formula; theory; remark; predicted optical gap E_opt from Tauc extrapolation [eV]
a-Te-S-Se-As (25 at.% S, 22 at.% Se and 12 at.% As, balance Te); ML-r2SCAN with HSE06's shift; "a learned potential made the glass; this method failed a lab check"; 0.84
amorphous Si57B36K7 oxide; ML-r2SCAN with HSE06's shift; "a learned potential made the glass; this method failed a lab check"; 7.78